Surrogate-model predictions

ML-estimated HSE06 hybrid DFT run on wurtzite AlN [P63mc], Ca on Al's site next to interstitial Co (remark: shallow levels aren't counted) finished: E(2+/+) - E_VBM = 0.79 eV
estimated HSE06 hybrid DFT run on 2H-WSe2, Cd_W-Fe_i pair (remark: shallow levels aren't counted) finished: E(+/0) - E_VBM = 0.16 eV
estimated HSE06 hybrid DFT run on zinc-blende GaAs [#216], Ga_As-Zr_Ga pair (remark: shallow levels aren't counted) finished: E(0/-) - E_VBM = 0.42 eV
ML-predicted HSE06 hybrid DFT run on monoclinic HfO2 [P21/c], Al on Hf's site next to Se on O's site (remark: shallow levels aren't counted) finished: E(7+/5+) - E_VBM = 0.54 eV
ML-HSE06 hybrid DFT run on A-La2O3, lutetium replacing lanthanum neighboring the vanadium interstitial (remark: shallow levels aren't counted) finished: E(4+/3+) - E_VBM = 1.04 eV
estimated HSE06 hybrid DFT run on rutile SnO2 [P42/mnm], In on Sn's site next to interstitial Cl (remark: shallow levels aren't counted) finished: E(2+/+) - E_VBM = 0.17 eV
ML-estimated HSE06 hybrid DFT run on alpha-Al2O3 [R-3c], F on O's site next to Mo on Al's site (remark: shallow levels aren't counted) finished: E(3-/4-) - E_VBM = 7.97 eV
estimated HSE06 hybrid DFT run on O4 Si1 Zr1 [#141], Mg_Si-K_i pair (remark: shallow levels aren't counted) finished: E(+/-) - E_VBM = 1.27 eV
surrogate HSE06 hybrid DFT run on wurtzite ZnO, C_O-Cu_Zn pair (remark: shallow levels aren't counted) finished: E(4+/3+) - E_VBM = 0.36 eV
ML-HSE06 hybrid DFT run on α-quartz SiO2, Be_Si-N_O pair (remark: shallow levels aren't counted) finished: E(0/-) - E_VBM = 3.15 eV
ML-predicted HSE06 hybrid DFT run on diamond cubic Si [#227], In_Si-N_i pair (remark: shallow levels aren't counted) finished: E(0/-) - E_VBM = 1.12 eV
ML-predicted HSE06 hybrid DFT run on cubic CaF2, N_F-Mn_i pair (remark: shallow levels aren't counted) finished: E(+/0) - E_VBM = 4.36 eV
ML-estimated HSE06 hybrid DFT run on wurtzite GaN, Sr_Ga-N_i pair (remark: shallow levels aren't counted) finished: E(0/-) - E_VBM = 2.46 eV
ML-HSE06 hybrid DFT run on ordered Hf0.5Zr0.5O2 [#7], B_Zr-W_Zr pair, an ordered alloy (remark: shallow levels aren't counted) finished: E(2+/+) - E_VBM = 0.8 eV
surrogate HSE06 hybrid DFT run on cubic diamond (C), S_C-O_i pair (remark: shallow levels aren't counted) finished: E(0/-) - E_VBM = 4.59 eV
ML-HSE06 hybrid DFT run on hexagonal BN, Si_B-Cu_i pair (remark: shallow levels aren't counted) finished: E(-/2-) - E_VBM = 5.37 eV